Machine-learning estimates, not calculations

HfO2 (Pca21), zirconium in place of one hafnium atom beside a sodium atom occupying a hafnium site by ML-predicted HSE06 (remark: shallow levels aren't counted) -> transition level above valence band (+1/0) 0.68 eV
wurtzite ZnO, single Zn vacancy in the first coordination shell of Ta occupying one Zn site by ML-estimated HSE06 (remark: shallow levels aren't counted) -> +2/+1 level, VBM-referenced 0.07 eV
Si-I, Sc_Si-F_i pair by surrogate HSE06 (remark: shallow levels aren't counted) -> thermodynamic +2/+1 level above the valence band 0.05 eV
4H-SiC, N_Si-Sc_Si pair by ML-HSE06 (remark: shallow levels aren't counted) -> thermodynamic charge transition level (0/-1) from the valence band 2.39 eV
bulk 2H-WS2, B on W's site next to interstitial Li by ML-HSE06 (remark: shallow levels aren't counted) -> ε(0/-1) referenced to the valence band edge 0.19 eV
α-Al2O3, O on Al's site next to Y on Al's site by ML-HSE06 (remark: shallow levels aren't counted) -> transition level above valence band (-4/-5) 7.55 eV
wurtzite AlN, Mg replacing an Al atom beside substitutional As on the N sublattice by surrogate HSE06 (remark: shallow levels aren't counted) -> +2/+1 level, VBM-referenced 1.03 eV